Properties predicted by machine learning for materials that may not exist.

compound & symmetry & theory & absorptive part of the interband relative permittivity at 5 eV \\
\hline
AlV₂Te₄ & Fd-3m & ML-r²SCAN+rVV10 & 10.5 \\
CaIn₂ & P6₃/mmc & ML-r²SCAN & 4.11 \\
Y₇Se₃ & P6₃mc & ML-r²SCAN & 6.13 \\
SrNd₁₀Mg₄SiSb₃Rh₆ & Pmmn & ML-r²SCAN & 7.42 \\
SrCo₂Si₂ & Fddd & ML-r²SCAN & 6.75 \\
MgPtSi11 & P312 & ML-r²SCAN & 14.0 \\
Y8Ir3GeTe4 & R-3m & ML-r²SCAN+rVV10 & 10.3 \\
TiGaAl2 & I-4m2 & ML-r²SCAN & 16.4 \\
Ta₅Ti₃Si₁₂B & P-4m2 & ML-r²SCAN & 18.0 \\
Mg₃PtAl₈ & R3m & ML-r²SCAN & 3.90 \\
Ba₂Ca₃Mg₃Pt₂Rh₂ & Cmcm & ML-r²SCAN & 3.47 \\
Mn₃V₂₃Ge₄B₂ & P4mm & ML-r²SCAN & 10.2 \\
SrCa₂ZnTe & P4/mmm & ML-r²SCAN+rVV10 & 4.69 \\
Mg₄As₉Au₃C₄ & P-62m & ML-r²SCAN & 8.7 \\
Hf₂Nb₃C₂ & I4/mmm & ML-r²SCAN & 10.6 \\
Y₇GaNi₈Sn & I4/mmm & ML-r²SCAN & 7.75 \\